Machine-learning estimates, not calculations

In0.5Ga0.5As, with In and Ga in alternate (001) planes (the real alloy is mostly random), tellurium on the arsenic site paired with a nitrogen interstitial by surrogate HSE06 (remark: shallow levels aren't counted) → ε(+1/0) − E_V 0.03 eV
ZnSe, Fe_Zn–V_Zn complex with charge -1, zinc-blende by ML-estimated r2SCAN → migration enthalpy 1.39 eV
monoclinic HfO2 [P21/c], Sn substituting for Hf with Se at a site normally held by O as its nearest neighbour by ML-estimated HSE06 → neutral-state association energy 0.61 eV
germanium, Ba_Ge-Li_i pair by surrogate HSE06 → binding energy (positive if they attract) (Ba_Ge(-1) + Li_i(+1) → Ba_Ge–Li_i(0)) 0.69 eV